Rh3Ce(1 1 0) surface (Pm-3m) / ML-RPBE / adsorption energy of OH calculated with the RPBE functional: -0.57 eV
ThCoP2 (P4/nmm), (001) surface / ML-DFT (r2SCAN) / r²SCAN adsorption energy of S: -2.02 eV
Co3Fe3Y4Ge2(0 1 1) surface (Pnma) / ML-DFT (r2SCAN) / NH3 adsorption energy (r2SCAN): -1.05 eV
dinickel trisulfide(0 0 1) surface (Pmmn) / ML-DFT (r2SCAN) / r²SCAN adsorption energy of C: 4.19 eV
calcium disilicide(01-11) surface (P-3m1) / ML-DFT (r2SCAN) / r²SCAN adsorption energy of N: -0.78 eV
Mn2ErB6(0 1 1) surface (Immm) / ML-DFT (r2SCAN) / r²SCAN adsorption energy of F: -2.14 eV
CoZrTa2(0 1 1) surface (Pnma) / ML-RPBE / RPBE-calculated oxygen adsorption energy ΔE_O*: -2.71 eV
Fe7In3H2 (Cmmm), (010) surface / ML-RPBE / RPBE-calculated hydrogen adsorption energy ΔE_H*: 0.02 eV
Y4In2O9 (P-3c1), (01-12) surface / ML-RPBE / RPBE-calculated oxygen adsorption energy ΔE_O*: 2.38 eV
Au2CrSe6 (P-3m1), (0001) surface / ML-DFT (r2SCAN) / r²SCAN adsorption energy of O: 2.13 eV
SnCo3Ti2(10-12) surface (P6_3/mmc) / an ML model of the study of adsorption in HSE06+D4 (starting from r2SCAN+rVV10's structures) / energy change on sulfur adsorption using the HSE06 hybrid functional with Grimme's D4 dispersion: -3.04 eV
AlInZr(0 0 1) surface (I4_1/amd) / ML-RPBE / RPBE-calculated nitrogen adsorption energy ΔE_N*: -0.49 eV
Al4GeSb2Te(1 0 2) surface (I-42m) / an ML model of the study of adsorption in HSE06 (starting from r2SCAN's structures) / CO adsorption energy (HSE06): -0.51 eV
Sr3F3In2(0 1 1) surface (Cmcm) / ML-BEEF-vdW, on RPBE's structures / H adsorption energy (BEEF-vdW): -0.22 eV
BiPd2Ac2(20-21) surface (P6/mmm) / an ML model of the study of adsorption in HSE06+D4 (starting from r2SCAN's structures) / energy of adsorption of OH from the D4-corrected HSE06 hybrid functional: -1.93 eV
Au7Pd68Cu(10-17) surface (R-3m) / ML-RPBE / adsorption energy of CO calculated with the RPBE functional: -1.63 eV